At the ML-r2SCAN+rVV10 and r2SCAN level, Hg2CaP2 in P-3m1 shows an electron polaron mass of 0.075 m_e.
At the ML-r²SCAN level, ZrGePtZn in I-4m2 shows an elastic constant (C44) of 58.9 GPa.
According to ML-r²SCAN, TaHfAs3 in R-3 has a volume of 20.2 Å³/atom.
At the ML-r²SCAN level, Hf3GeO8 in I-42m shows an electron mass (in the ab plane) of 1.61 m_e.
At the ML-r²SCAN level, NiLa21Te29 in Cmm2 shows a Poisson ratio of 0.287.
According to ML-r2SCAN+rVV10, Cu5Mn2Rb2I10Br2(01-12) in R3m has a predicted gap at face of 1.66 eV.
At the ML-r²SCAN level, Sr10(PO4)6S in P-3 shows an elastic constant (C11) of 123 GPa.
According to ML-r2SCAN+rVV10, In3GeSe3 in R-3 has an interband ε2 (1.5 eV) of 7.5.